| crystal | theory | remark | estimated optical band gap (Tauc) [eV] |
|---|---|---|---|
| Al0.6Si0.4O0.81N0.59 glass | ML-r2SCAN with HSE06's shift | a learned potential made the glass; this method failed a lab check | 5.00 |